# Neural-network predictions (not simulated directly)

When Hf2Sn3GeSe3S9 (space group P21/m, No. 11) is calculated with ML-r²SCAN+rVV10, the hole mass is 0.98 m_e.
We ran ML-r²SCAN on Zr9Sb12P4Pt14 (space group I-42m, No. 121) and found that its hole mass is 0.83 m_e.
We ran ML-r²SCAN on K2TlIr3F12 (space group R-3m) and found that its hole mass is 5.9 m_e.
We ran ML-r²SCAN+U+rVV10 on Rb2MoBrCl5 (space group I4mm, No. 107) and found that its hole mass is 3.10 m_e.
We ran ML-r²SCAN on MgZn2WO6 (space group R3) and found that its hole mass is 2.59 m_e.
When C28H26P4O10Sn2 (space group Pm, No. 6) is calculated with ML-r²SCAN+rVV10, the hole mass is 5.3 m_e.
When Li4BiAlO6 (space group C2, No. 5) is calculated with ML-r²SCAN, the hole mass is 2.64 m_e.
When ZrTiIr2Sb2 (space group Pm, No. 6) is calculated with ML-r²SCAN, the hole mass is 0.79 m_e.